Task: estimate the ML-DD-RSH-CAM result for an O self-interstitial in high-temperature monoclinic BiPO4 (remark: further charges may be stable).
Answer: transition level above valence band (+1/0) 1.70 eV

Q: What does ML-r²SCAN with HSE06 band edges give for Pt on Ti's site in TiSiO4 in F-43m (in the growth that favours it most) (remark: further charges may be stable)?
A: The formation energy with Fermi level in mid gap is 2.18 eV.

Task: estimate the ML-HSE06 hybrid DFT result for Cs2MgSnP2O8 in P21/c.
Answer: estimated band gap 5.21 eV

Task: estimate the ML-r2SCAN meta-GGA result for Co and Ca on each other's sites in CaCoC2 in Amm2 (charge: 0).
Answer: energy to exchange two nearby atoms 5.61 eV